Estimated by a model fitted to DFT

4H-SiC, Si on the C site paired with a Co_i interstitial by ML-predicted HSE06 (remark: shallow levels aren't counted) -> transition level above valence band (+3/+2) 0.16 eV
alpha-quartz SiO2 (space group P3221), complex of a Ba_Si substitution and C at a Si site by surrogate HSE06 (remark: shallow levels aren't counted) -> E(+1/0) − E_VBM 1.39 eV
β-Ga2O3 (space group C2/m), C substituting for O as a nearest neighbour of the Mo_Ga substitutional defect by estimated HSE06 (remark: shallow levels aren't counted) -> transition level above valence band (+2/+1) 2.09 eV
α-Al2O3, substitutional B on the Al site as a nearest neighbour of P occupying one O site by surrogate HSE06 -> binding energy for all-neutral constituents 1.48 eV